Surrogate-model predictions (not simulated directly)

We ran ML-r2SCAN+U on ZnFe3Si2P3O17 (I-4m2) (remark: without LO-TO splitting) and found that its highest zone-center phonon frequency is 1199 cm⁻¹. When CsLiCd3O4 (P1) is calculated with ML-r²SCAN, the mean electron effective mass is 0.3 electron masses.